{"compound": "tetragonal ordered Hf0.0625Zr0.9375O2", "space_group": "I-42m, no. 121", "method": "ML-r2SCAN", "longitudinal sound speed [km/s]": 6.9}
{"compound": "B-ended aluminium diboride-structured hafnium diboride (0001)–rhenium (0001) interface", "method": "ML-r²SCAN+rVV10", "remark": "this method failed a lab check", "work of adhesion (at most twice the metal's surface energy) [J/m²]": 6}
{"compound": "tetragonal SrNi9Al4", "space_group": "I4/mcm, no. 140", "method": "ML-r2SCAN", "resistivity times mean free path along best axis [×10⁻¹⁶ Ω m²]": 14}
{"compound": "Ag4Se3P", "space_group": "P63mc", "method": "ML-r²SCAN+rVV10 and r²SCAN", "size of hydrostatic d [pC/N]": 5.0}
{"compound": "orthorhombic Ga2(AsO4)Cl", "space_group": "Ama2, no. 40", "method": "ML-r2SCAN", "largest shear d [pC/N]": 14}
{"compound": "monoclinic Y2SiO5", "space_group": "C2/c, no. 15", "method": "ML-r2SCAN", "highest polar longitudinal frequency [cm-1]": 1046}
{"compound": "tetragonal V5W4Pt", "space_group": "P4/mmm, no. 123", "method": "ML-r2SCAN", "colour CIELAB (L*)": 81}
{"compound": "tetragonal CaMnSnSe4", "space_group": "P42/ncm, no. 138", "method": "ML-r²SCAN+U", "mean sound speed [km/s]": 2.0}